These calculated values have been blurred a little, so none is exact.

Q: What is the approximate hybrid DFT (HSE06) binding energy of the complex for neutral pair from neutral constituents (positive = bound) for a vacancy–vacancy defect pair (V_O–V_O) in periclase (magnesium monoxide)? A: about -0.18 eV.
For reference, the approximate r2SCAN+rVV10 ideal work of separation (W_sep) for Pm-3m NdHg(100) on Pmc21 ScAlN2(010) [wurtzite (10-10)] (remark: this method failed a lab check: work of separation) is about 2.2 J/m^2.
Result for InAs (100) contacted by ScGa (remark: this method failed its lab check), approximate r2SCAN with HSE06 band edges level, Schottky barrier height for electrons: -1.2 eV.
The approximate DFT (r2SCAN) number for the 3D migration energy E_m (upper bound) of diffusion of Hf-site Ta via Hf vacancies in hafnium(IV) oxide (HfO2) (No. 29, polar orthorhombic, charge state -3) is about 5.02 eV.
Approximate r2SCAN with HSE06 band edges predicts the Schottky barrier height for electrons for AlGaN2 (10-10) contacted by α-FeSi2 (remark: this method failed its lab check) to be 1.83 eV.
The value we adopt for the approximate DFT (r2SCAN) ΔE_m ([0 1 0] direction) of interstitial Cr diffusion in aluminum(III) oxide (Al2O3) (No. 12, θ-phase, charge state 0, unpaired electrons: 4) is about 0.26 eV.
